Estimates, from a fitted model

# ML-estimated bandgap [eV]; ML-estimated shear modulus G [GPa]; ML-estimated average volume per atom [Å³]
CrH4Br2O8, 2.61 11.4 12.33
RbS2Al, 4.57 10.9 27.2
MgSiP0.06As1.94, 1.88 29.3 23.1
Na1.9Rb0.1O2, 3.11 26.1 13.17
Ag2CrO8Sb2Sr, 2.03 53 12.97
MnSeO4·5H2O, 3.87 11.5 9.49
K7SbO6, 3.08 17.5 19.32
KAg4Se3, 0.89 11.8 23.7
Cu0.6Mg0.4F2, 4.42 39.0 11.24
Cs2CdSi3Se8, 2.83 9.9 30.5
KLaTi1.9V0.1O6, 3.18 81 12.41
CsCoSe2 (R-3m, rhombohedral), 0.97 13.3 29.5
GdCoB5S10, 2.29 27.1 17.96
Bi3CuRb2Se6, 0.63 16.2 29.7
HgPd3S7, 1.23 19.2 19.77
lanthanum sulfide iodide (LaSI), 3.53 18.2 32.1
AgGa0.9Al0.1O2, 2.62 48.6 12.23
La2Co1.2Zn0.8S2O3, 1.71 47.2 15.94
K2.2Cs0.8Ta2AsS11, 2.23 11.1 25.7
Cu0.95Rb0.05BS2, 3.45 57 14.85
Y2W1.88Te0.12O7, 0.92 71 12.80
Rb2Ga8O13, 4.52 43.0 13.68
C5Se0.09S2.91N5Cl, 3.09 5.7 17.04
CoY2O4, 2.99 64 12.98